Within ML-DFT-r2SCAN, hexagonal Al1 Be1 O7 Sm3 [P6_3] is found to have an electron effective mass of 1.23 electron masses. LiGeNbO5 [Pnma] was studied in ML-r2SCAN+rVV10, where its electron effective mass equals 2.05 electron masses. Within ML-DFT-r2SCAN, BaBeB4O8 [P21] is found to have an electron effective mass of 0.65 electron masses. Within ML-r2SCAN+rVV10, cubic Cs2 Se1 [Fm-3m] is found to have an electron effective mass of 0.35 electron masses. monoclinic Bi2 La1 Lu1 O4 Se2 [P2_1/m] was studied in ML-DFT-r2SCAN, where its electron effective mass equals 0.37 electron masses. Within ML-r2SCAN+rVV10, CrSn18H20C8O6 [Pmmm] is found to have an electron effective mass of 0.90 electron masses. Fr2AgScF6 [Fm-3m] was studied in ML-DFT-r2SCAN, where its electron effective mass equals 0.50 electron masses. monoclinic ordered Sr1.2Ca1.8NF3 [P2_1/m] was studied in ML-DFT-r2SCAN, where its electron effective mass equals 0.58 electron masses. rhombohedral Ca1 O8 P2 Sr2 [R-3m] was studied in ML-DFT-r2SCAN, where its electron effective mass equals 0.88 electron masses. trigonal Ba1 F1 O4 Re1 [P-3m1] was studied in ML-r2SCAN+rVV10, where its electron effective mass equals 4.0 electron masses. Within ML-HSE06 with spin-orbit coupling where it matters, over all directions, triclinic Li6 O18 Pb2 Te3 Ti2 [P-1] is found to have an electron effective mass of 1.21 electron masses. Within ML-r2SCAN+U, rhombohedral B2 Ba1 O6 Pt1 [R-3] is found to have an electron effective mass of 2.19 electron masses. Within ML-DFT-r2SCAN, rhombohedral Au5 S4 Tl3 [R-3m] is found to have an electron effective mass of 0.39 electron masses. monoclinic In1 Na1 Se2 [P2_1/c] was studied in ML-DFT-r2SCAN, where its electron effective mass equals 0.218 electron masses. NaNbO3 [Pm-3m] was studied in ML-DFT-r2SCAN, where its electron effective mass equals 0.43 electron masses. trigonal B4 O7 Sr1 [P-3m1] was studied in ML-DFT-r2SCAN, where its electron effective mass equals 0.79 electron masses.